| Compound | Theory | Remark | Adhesion work (no more than twice the surface energy of the metal) [J m⁻²] |
|---|---|---|---|
| W(110)/pseudobrookite-structured Ta3N5(110) | ML-r2SCAN+rVV10 | this method failed a lab check | 2.70 |
| Tl(0001)/FeB-structured TiB(210) | ML-r2SCAN+rVV10 | this method failed a lab check | 0.93 |
| Pb(111)/Al-terminated 211 MAX-structured Ti2AlC(0001) | ML-r2SCAN+rVV10 | this method failed a lab check | 0.92 |
| Rh(001)/caesium chloride-structured RuSi(110) | ML-r2SCAN+rVV10 | this method failed a lab check | 5.1 |